Within ML-r2SCAN+rVV10, TlAu3O6 (C2/m) is found to have a predicted least direct gap of 1.4 eV.
Within ML-r2SCAN+rVV10 with HSE06 band edges, the CoSi(100)/Ba2Bi2O5(10-1) interface (remark: this method failed a lab check) is found to have a hole barrier of 2.1 eV.